Machine-learning estimates, not calculations

Task: estimate the estimated HSE06 result for the Sr-on-Al substitution in the first coordination shell of the Li_i defect in corundum (Al2O3) (remark: shallow levels aren't counted).
Answer: transition level above valence band (+1/0) 0.89 eV

Task: estimate the ML-predicted HSE06 result for the Hf-on-Zr substitution with the Se-on-O substitution as its nearest neighbour in monoclinic ZrO2 (remark: shallow levels aren't counted).
Answer: position of the +4/+2 level above the VBM 0.91 eV

Q: What does ML-predicted HSE06 give for Ga on Cd's site next to Hf on Cd's site in zinc-blende CdTe (remark: shallow levels aren't counted)?
A: The position of the +3/+1 level above the VBM is 1.23 eV.

Q: What does ML-estimated HSE06 give for the nearest-neighbour configuration of a single W atom replacing Al and a single Li interstitial in wurtzite AlN (remark: shallow levels aren't counted)?
A: The transition level above valence band (+4/+3) is 1.15 eV.

Q: What does ML-estimated HSE06 give for Ge on Si's site next to Se on Si's site in 4H-SiC (remark: shallow levels aren't counted)?
A: The transition level above valence band (+1/0) is 2.18 eV.

Q: What does surrogate HSE06 give for Te in place of one O atom paired with a Cu atom at an interstitial site in α-quartz SiO2 (remark: shallow levels aren't counted)?
A: The thermodynamic +2/+1 level above the valence band is 1.25 eV.

Q: What does ML-estimated HSE06 give for substitutional Mo on the Ga site adjacent to Li on the Ga sublattice in beta-Ga2O3 (space group C2/m) (remark: shallow levels aren't counted)?
A: The thermodynamic +2/+1 level above the valence band is 0.79 eV.

Task: estimate the ML-estimated HSE06 result for a K_i interstitial beside substitutional phosphorus on the gallium sublattice in wurtzite GaN (remark: shallow levels aren't counted).
Answer: transition level above valence band (+3/+1) 2.3 eV

Q: What does ML-estimated HSE06 give for lanthanum at a zirconium site beside gallium substituting for zirconium in HfZrO4 (space group Pc) (an ordered alloy) (remark: shallow levels aren't counted)?
A: The energy of the -2/-4 transition above the valence band top is 5.51 eV.